The numbers that follow are not calculations or measurements: all are machine-learned estimates of what the specified method would give. Some random noise has been added.

Our surrogate r2SCAN+rVV10 estimate of the interfacial work of separation for Tl(0001) in contact with TaSi2(10-11) across an interface containing manganese at a coverage of 1.29 ML (remark: this method has passed no lab check, and failed one on pairs that react) is about 1.8 J m⁻².
For the TiN(001)/Zr-terminated ZrB2(0001) junction incorporating boron at an areal density of 12.5 nm^-2 (remark: this method has passed no lab check, and failed one on pairs that react), the surrogate r2SCAN+rVV10 relaxed separation energy per unit area is 3.58 J m⁻².
With the surrogate r2SCAN+rVV10 functional, the interfacial work of separation for an overlayer of Al3Sc(111) on WSi-terminated W5Si3(110) with magnesium at 1/4 monolayer coverage at the buried interface (remark: this method has passed no lab check, and failed one on pairs that react) works out to 2.2 J m⁻².
Result for the interface between Ru(0001) and Ga-terminated Ti2GaC(0001) containing boron at 1/3 monolayer coverage (remark: not checked against measurements), surrogate DFT-r2SCAN level, impurity-modified work of separation: 3.9 J m⁻².
Within surrogate r2SCAN+rVV10, the work of adhesion (energy per area to part the interface into relaxed surfaces, leaving the impurity where the energy is lower) for Ni(111) in contact with AlF3(11-20) across an interface containing sulfur at 10.1 atoms per nm² (remark: this method failed a lab check: a work of adhesion's change between two substrates) comes to 0.42 J m⁻².
For In(101) in contact with MgF2(110) across an interface containing a sheet density of 8.1e14 fluorine atoms per cm² (remark: this method failed a lab check: a work of adhesion's change between two substrates), surrogate r2SCAN+rVV10 gives the interfacial work of separation as 1.0 J m⁻².
In the surrogate DFT-r2SCAN description of a film of Y(0001) on Mo-terminated Mo2B(001) with sulfur at an areal density of 5.4 nm^-2 at the interface (remark: not checked against measurements), the relaxed adhesion energy (work per area to split the interface, minimized over which surface keeps the impurity) is about 2.1 J m⁻².
